According to ML-r²SCAN+rVV10, the (0001) surface of Tm₂SnI₂ (space group P3̄m1) has a surface energy of 0.12 J/m2. According to ML-r²SCANh, In₁₇SbO₁₈(CrO₄)₆ (space group P1) has a predicted VBM–CBM gap of 1.51 eV. At the ML model of the study of adsorption in HSE06 (starting from r²SCAN+rVV10's structures) level, the (1 1 1) surface of Cs₂ZrAt₆ (space group Fm3̄m) shows a Cl adsorption energy (HSE06) of 0.36 eV. According to ML-r²SCAN+rVV10, NaTaWN₄ (space group P1̄) has an electron effective mass of 1.12 m_0. At the ML-r²SCAN+rVV10 level, Al3Sc(111) on CoSi(001) (FeSi structure) (remark: this method failed a lab check) shows an ideal work of separation of 2.91 J/m2. According to ML-r²SCAN+rVV10, MgMoO₄(010) on a MoN(101̄0) substrate, fit 2 (remark: this method failed a lab check) has an ideal work of separation of 1.31 J/m2. According to ML-r²SCAN+rVV10 with HSE06 band edges, a film of Os(0001) on scheelite-type LiYF₄(101) has a φ_Bn of 4.54 eV. According to ML-r²SCAN+rVV10, a film of AgMg(110) on rutile-type SnO₂(101) (remark: this method failed a lab check) has an ideal work of separation of 2.25 J/m2. According to ML-r²SCAN+rVV10, Li(110) on ZnWO4(010) (wolframite structure) (remark: this method failed a lab check) has an ideal work of separation of 1.57 J/m2. At the ML-r²SCAN+U level, the (0 1 0) surface of KRbNaCrF₆ (space group P1̄) (from the bulk band edges) shows a VBM depth below vacuum of 5.83 eV. At the ML-DFT (r2SCAN) level, AgTaTe₃ (space group Cmcm) shows a predicted VBM–CBM gap of 0.00 eV. According to ML-hybrid DFT (HSE06), Sc₆Ga₂PdO₁₄ (space group C2/m) has a predicted VBM–CBM gap of 3.47 eV. According to ML-r²SCAN+D4, Pr₈ScCo₄P₈ (space group R3̄m) has a G-modulus of 52 GPa. At the ML-hybrid DFT (HSE06) level, SrNb₂As₂O₁₁ (space group R3̄m) shows a high-frequency dielectric constant of 3.75. According to ML-DFT (r2SCAN), the (10-11) surface of Mg3Zn(O2)4 (space group R-3) has a surface energy of 1.20 J/m2. According to an ML model of the study of a defect (r²SCAN, against HSE06's band edges), Hᵢ in PdSi₆₄ (space group P4̄3m) (remark: further charges may be stable) has an energy of formation of the defect with the Fermi energy at the gap centre, in the growth limit that favours it of 1.47 eV. According to an ML model of a dielectric-dependent hybrid + SOC, the β-AlGaO₃/β-Ga₂O₃ heterojunction on a (001) β-Al₀.₅Ga₁.₅O₃ substrate (remark: this method failed a lab check) has a valence-band offset (β-AlGaO₃ minus β-Ga₂O₃) of -0.11 eV. According to ML-r²SCAN+U, TlCoRhF₆ (space group P312) has a G-modulus of 13.7 GPa. According to ML-r²SCAN+rVV10, amorphous Sc oxynitride with 50% N (remark: a learned potential made the glass) has a Young's modulus E of 147 GPa. At the ML-r²SCAN+rVV10 level, a-TiHfSiOx (Ti:Hf:Si = 65:30:5) (remark: a learned potential made the glass) shows a Young's modulus E of 127 GPa. At the ML-r²SCAN+rVV10 level, a bilayer of ZnAsS₃ (remark: this method failed a lab check) shows a W_sep of 0.268 J/m2. At the ML-DFT (r2SCAN) level, the (112̄0) surface of Sr₇Zr(BO₃)₆ (space group R3̄) (from the bulk band edges) shows a VBM depth below vacuum of 4.26 eV. At the ML-DFT (r2SCAN) level, RbKMgCl₄ (space group Pnma) shows a predicted VBM–CBM gap of 5.67 eV. According to ML-r²SCAN+rVV10, amorphous Ga28Te65As7 (remark: a learned potential made the glass) has a Young's modulus E of 24.7 GPa.